Machine-learning estimates, not calculations

Pm-3m RuAl(111) on R-3m RbLaS2(0001); estimated r2SCAN+rVV10 (remark: this method failed a lab check: work of separation); work of separation per unit area 0.46 J/m²
Ti2O(01-11)/Pb(111); estimated r2SCAN+rVV10; work of separation per unit area 1.72 J/m²
YAg(110)/InAs(100); estimated r2SCAN+rVV10 (remark: this method failed a lab check: work of separation); work of separation per unit area 1.9 J/m²
Ce(111) on HfSi(210) (FeB structure); estimated r2SCAN+rVV10 (remark: this method has passed no lab check, and failed one on pairs that react); interface separation energy 2.81 J/m²